TeS (C2) by ML-r2SCAN+rVV10 and r2SCAN => absolute hydrostatic piezoelectric constant d_h 30.81 pC/N
lanthanum iron selenide La₂Fe₂Se₅ (No. 36) by ML-r2SCAN and PBEsol+U => absolute hydrostatic piezoelectric constant d_h 1.96 pC/N
Sm2UO6 (P212121) by ML-DFT (r2SCAN) => absolute hydrostatic piezoelectric constant d_h 0.31 pC/N
CdP₂Si₃ (No. 1) by ML-DFT (r2SCAN) => absolute hydrostatic piezoelectric constant d_h 0.65 pC/N
mercury indium telluride HgIn₂Te₄ (No. 82) by ML-r2SCAN+rVV10 and r2SCAN => absolute hydrostatic piezoelectric constant d_h 0.00 pC/N
strontium iron fluoride SrFe₂F₈ (No. 5) by ML-r2SCAN+U and HSE06 => absolute hydrostatic piezoelectric constant d_h 1.78 pC/N
La4NS3Cl3 (P63mc) by ML-DFT (r2SCAN) => absolute hydrostatic piezoelectric constant d_h 1.09 pC/N
BaGe₃HfO₉ (No. 188) by ML-DFT (r2SCAN) => absolute hydrostatic piezoelectric constant d_h 0.00 pC/N
ordered Sr₀.₅Ca₀.₅Cl₂F₈ (No. 89) by ML-r2SCAN+rVV10 and r2SCAN => absolute hydrostatic piezoelectric constant d_h 0.02 pC/N
BiGe₂O₇Sc (No. 5) by ML-DFT (r2SCAN) => absolute hydrostatic piezoelectric constant d_h 4.09 pC/N
gallium mercury sulfide GaHgS₂ (No. 146) by ML-DFT (r2SCAN) => absolute hydrostatic piezoelectric constant d_h 4.50 pC/N
GaInSTe₃Zn (No. 1) by ML-r2SCAN+rVV10 and r2SCAN => absolute hydrostatic piezoelectric constant d_h 1.46 pC/N
Al₂Po₃SeZn (No. 1) by ML-r2SCAN+rVV10 and r2SCAN => absolute hydrostatic piezoelectric constant d_h 0.84 pC/N
Ba₂N₃Sb₃Sr₄Zn₃ (No. 36) by ML-r2SCAN+rVV10 and r2SCAN => absolute hydrostatic piezoelectric constant d_h 1.70 pC/N
GeOSe (P213) by ML-DFT (r2SCAN) => absolute hydrostatic piezoelectric constant d_h 0.29 pC/N
AsCa₂Mg₃P₂Sb₃Sr₄ (No. 5) by ML-r2SCAN+rVV10 and r2SCAN => absolute hydrostatic piezoelectric constant d_h 0.94 pC/N
AgZnInSe3 (Cm) by ML-r2SCAN+rVV10 and r2SCAN => absolute hydrostatic piezoelectric constant d_h 0.43 pC/N
BaGeGa2Se6 (Cc) by ML-DFT (r2SCAN) => absolute hydrostatic piezoelectric constant d_h 6.82 pC/N
B₆O₁₂SZn₄ (No. 217) by ML-DFT (r2SCAN) => absolute hydrostatic piezoelectric constant d_h 0.00 pC/N
ordered Mg₀.₇₅Hg₀.₂₅Te (No. 31) by ML-DFT (r2SCAN) => absolute hydrostatic piezoelectric constant d_h 0.48 pC/N
ordered Mg₀.₅Cd₀.₂₅Hg₀.₂₅S (No. 121) by ML-DFT (r2SCAN) => absolute hydrostatic piezoelectric constant d_h 0.00 pC/N
dysprosium silver selenide DyAgSe₂ (No. 19) by ML-DFT (r2SCAN) => absolute hydrostatic piezoelectric constant d_h 0.00 pC/N
HfO₆SrTe (No. 149) by ML-r2SCAN+U and HSE06 => absolute hydrostatic piezoelectric constant d_h 0.05 pC/N
NaMg2AlS4 (P3c1) by ML-DFT (r2SCAN) => absolute hydrostatic piezoelectric constant d_h 2.46 pC/N